Surrogate-model predictions

| formula | method | remark | W_sep [J m⁻²] |
|---|---|---|---|
| cubic NaBr(100) with a monoclinic Ni₃Sn₄(100) overlayer | ML-estimated r²SCAN+rVV10 | this method failed a lab check: work of separation | 0.74 |
| orthorhombic CaNb₂O₄(010) with a tetragonal Nb₅Ge₃(101) overlayer | ML-estimated r²SCAN+rVV10 | this method failed a lab check: work of separation | 1.42 |
| TaN(10-10) [P-62m] with an orthorhombic Mo₂C(010) overlayer | ML-estimated r²SCAN+rVV10 | - | 5.1 |
| cubic PdCu₃(111) with a hexagonal ThIr₅(11-21) overlayer | ML-estimated r²SCAN+rVV10 | - | 3.92 |
| hexagonal NbAu₂(11-20) with a hexagonal ZrB₂(0001) overlayer | ML-estimated r²SCAN+rVV10 | - | 4.56 |
| hexagonal ZrTe(11-20) with a cubic Rh(110) overlayer | ML-estimated r²SCAN+rVV10 | - | 3.54 |
| hexagonal BN(0001) with a cubic Cs₂ZrCl₆(111) overlayer | ML-estimated r²SCAN+rVV10 | - | 0.27 |
| film of Al₃Sc(111) on PtSi(210) | ML-estimated r²SCAN+rVV10 | this method has passed no lab check, and failed one on pairs that react | 2.47 |